Estimates, from a fitted model

Columns: ML-estimated elastic constant C12 [gigapascals]; ML-estimated total thermal conductivity [W/mK]
YbRh3: 130 33.4
sodium europium copper fluoride NaEuCuF6: 40 2.39
intermetallic V0.94Co0.06: 130 27.7
intermetallic Os0.8Fe0.2Ga3: 79 3.51
intermetallic FeNiRh: 160 53
aluminum titanium oxide Al2Ti2O7: 120 4.48
Al1 C3 N4: 51 16.3
intermetallic MnAlFe: 69 13.0